Approximate values: calculated results with some random noise added.

Approximate PBE0 | Si on the Hf site neighboring Y substituting for Hf in hafnon (HfSiO4) | pair binding energy for Si_Hf⁻ + Y_Hf⁻ ⇌ (Si_Hf-Y_Hf)²⁻ (> 0 is attractive) | about 0.37 eV
Within approximate r²SCAN, the lowest energy found relative to the nearest-neighbour configuration for defects 4.26 Å apart in charge state 0 for N on O's site next to Ta on Sn's site in rutile SnO2 (P42/mnm) comes to about 0.57 eV.
Question: For N substituting for O neighboring W substituting for Hf in monoclinic Hf1 O4 Zr1 (Pc, monoclinic, an ordered alloy) (remark: a level of N_O–W_Hf may be missing), what is the lowest energy found relative to the nearest-neighbour configuration for defects 3.55 Å apart in charge state +1 in approximate r²SCAN? Answer: 1.31 eV.
The approximate HSE06 data give the pair binding energy for neutral defects (> 0 is attractive) for Si on Hf's site next to a vacancy of O in HfO2 (Pca21) as about 1.1 eV.
In this work, the pair binding energy for neutral defects (> 0 is attractive) for Cl substituting for O neighboring a vacancy on the Cu sublattice in cuprite Cu2O (remark: the host may rearrange around v_Cu(0)) at the approximate HSE06 level is 2.9 eV.
